Estimates from a network trained on simulations for materials that may not exist (not calculations).

| Crystal | Space group | System | Functional | Result |
|---|---|---|---|---|
| SrNi(SeO4)2 | R-3 | at 300 K | ML-r2SCAN+U | lattice thermal conductivity κl in the absence of isotopic disorder 1.65 W/(m·K) |
| GeTi₂O₆ | C2/c, No. 15 | for T = 300 K | ML-r2SCAN | lattice thermal conductivity κl in the absence of isotopic disorder 3.4 W/(m·K) |
| TiPt₂O₆ | C2/c, No. 15 | - | ML-r2SCAN | κL (avg., isotopically pure, 300 K, r2SCAN-BTE) 21.2 W/(m·K) |
| KSr₆MnV₇O₂₅ | P-1, No. 2 | for T = 300 K | ML-r2SCAN+U | lattice thermal conductivity κl in the absence of isotopic disorder 1.63 W/(m·K) |
| YScRh₂Te₂ | P4₃2₁2, No. 96 | - | ML-r2SCAN+rVV10 | κL (avg., isotopically pure, 300 K, r2SCAN-BTE) 3.4 W/(m·K) |
| PdSi29N40 | P1 | at 300 K | ML-r2SCAN | lattice thermal conductivity κl in the absence of isotopic disorder 45 W/(m·K) |
| K2Al(SeO4)F3 | Pbcn | at 300 K | ML-r2SCAN | lattice thermal conductivity κl in the absence of isotopic disorder 1.11 W/(m·K) |
| Sr₉Ir₅O₂₄ | R-3c, No. 167 | for T = 300 K | ML-r2SCAN | lattice thermal conductivity κl in the absence of isotopic disorder 1.47 W/(m·K) |
| K₄BaH₆ | Cmcm, No. 63 | - | ML-r2SCAN | κL (avg., isotopically pure, 300 K, r2SCAN-BTE) 1.81 W/(m·K) |
| triclinic BiNbO₄ | - | - | ML-r2SCAN | κL (avg., isotopically pure, 300 K, r2SCAN-BTE) 1.80 W/(m·K) |
| SbAsOSeS | P2₁/c, No. 14 | - | ML-r2SCAN | κL (avg., isotopically pure, 300 K, r2SCAN-BTE) 1.44 W/(m·K) |
| Ca₈Mn₁₅BeP₁₆ | P1, No. 1 | temperature: 300 | ML-r2SCAN | κL (avg., isotopically pure, 300 K, r2SCAN-BTE) 3.5 W/(m·K) |
| CsGaGe₂₈As₄ | F-43m, No. 216 | temperature: 300 | ML-r2SCAN | κL (avg., isotopically pure, 300 K, r2SCAN-BTE) 7.0 W/(m·K) |
| La₃AgSnTe₇ | P6₃, No. 173 | for T = 300 K | ML-r2SCAN+rVV10 | lattice thermal conductivity κl in the absence of isotopic disorder 0.90 W/(m·K) |
| LiWO₂ | R-3m, No. 166 | for T = 300 K | ML-r2SCAN+U | lattice thermal conductivity κl in the absence of isotopic disorder 6.6 W/(m·K) |
| TlTa₃O₈ | P-3, No. 147 | - | ML-r2SCAN | κL (avg., isotopically pure, 300 K, r2SCAN-BTE) 1.54 W/(m·K) |
| CdLaAgO₃ | P2₁/m, No. 11 | for T = 300 K | ML-r2SCAN | lattice thermal conductivity κl in the absence of isotopic disorder 3.5 W/(m·K) |
| Be₂SiON₂ | C2, No. 5 | for T = 300 K | ML-r2SCAN | lattice thermal conductivity κl in the absence of isotopic disorder 115 W/(m·K) |
| Sr₂(CN₂)F₂ | Fm-3m, No. 225 | for T = 300 K | ML-r2SCAN | lattice thermal conductivity κl in the absence of isotopic disorder 5.0 W/(m·K) |
| Na₂LiAlF₆ | Fm-3m, No. 225 | - | ML-r2SCAN | κL (avg., isotopically pure, 300 K, r2SCAN-BTE) 2.29 W/(m·K) |
| Ni₂InAlO₅ | P-1, No. 2 | for T = 300 K | ML-r2SCAN | lattice thermal conductivity κl in the absence of isotopic disorder 13.1 W/(m·K) |
| Zn₄Mg₃Si₃O₁₃ | P-43n, No. 218 | temperature: 300 | ML-r2SCAN | κL (avg., isotopically pure, 300 K, r2SCAN-BTE) 12.2 W/(m·K) |
| Hg₃ZnS₄ | I-42m, No. 121 | - | ML-r2SCAN | κL (avg., isotopically pure, 300 K, r2SCAN-BTE) 0.60 W/(m·K) |
| PdGa₂Se₂S₂ | P1, No. 1 | for T = 300 K | ML-r2SCAN | lattice thermal conductivity κl in the absence of isotopic disorder 7.9 W/(m·K) |
| BaSr2S3 | P-3m1 | at 300 K | ML-r2SCAN+rVV10 | lattice thermal conductivity κl in the absence of isotopic disorder 6.1 W/(m·K) |
| ScF₃ | C2/m, No. 12 | for T = 300 K | ML-r2SCAN+rVV10 | lattice thermal conductivity κl in the absence of isotopic disorder 2.53 W/(m·K) |
| Mg₂CdTeS₂ | Cmc2₁, No. 36 | - | ML-r2SCAN+rVV10 | κL (avg., isotopically pure, 300 K, r2SCAN-BTE) 5.2 W/(m·K) |
| BaCu2Ag2Te3 | C2/c | temperature: 300 | ML-r2SCAN | κL (avg., isotopically pure, 300 K, r2SCAN-BTE) 0.42 W/(m·K) |
| SrSc₆In₂Se₂S₁₇ | Cccm, No. 66 | for T = 300 K | ML-r2SCAN+rVV10 | lattice thermal conductivity κl in the absence of isotopic disorder 1.66 W/(m·K) |
| K₂HfSi₂O₇ | P-1, No. 2 | for T = 300 K | ML-r2SCAN | lattice thermal conductivity κl in the absence of isotopic disorder 2.30 W/(m·K) |
| Mn₂Co₆HO₁₃ | P1, No. 1 | for T = 300 K | ML-r2SCAN+U | lattice thermal conductivity κl in the absence of isotopic disorder 36 W/(m·K) |
| CsLaSrTe3 | Cmcm | at 300 K | ML-r2SCAN+rVV10 | lattice thermal conductivity κl in the absence of isotopic disorder 1.06 W/(m·K) |